TiW2O8 in P2/c
functional: ML-HSE06 hybrid DFT
electronic part of the relative permittivity (εel): 4.91

Ca3WO5Cl2 in Pnma
functional: ML-r2SCAN meta-GGA
electronic part of the relative permittivity (εel): 3.23

SrLaMnN₄ in #11
functional: ML-B3LYP
electronic part of the relative permittivity (εel): 5.54

Ba₃Nb₄ZnO₁₆ in #1
functional: ML-HSE06 hybrid DFT
electronic part of the relative permittivity (εel): 3.42

BaBi₃O₄SeCl in #129
functional: ML-HSE06 hybrid DFT
electronic part of the relative permittivity (εel): 6.69

Ca₃In₂Si₃O₁₂ garnet
functional: ML-r2SCAN meta-GGA
electronic part of the relative permittivity (εel): 3.21

Ba₆Cu₃N₅ in #105
functional: ML-r2SCAN meta-GGA
optical dielectric constant calculated with r2SCAN: 7.77

RbYO₂ in #166
functional: ML-r2SCAN and r2SCAN+rVV10
electronic part of the relative permittivity (εel): 3.45